A fitted model's guesses for possibly hypothetical materials

* melt-quenched amorphous zirconium aluminum oxynitride (Zr$_{0.5}$Al$_{0.5}$O$_{0.803}$N$_{0.631}$): ML-DFT (r2SCAN) (remark: a learned potential made the glass) dielectric constant κ (static) 19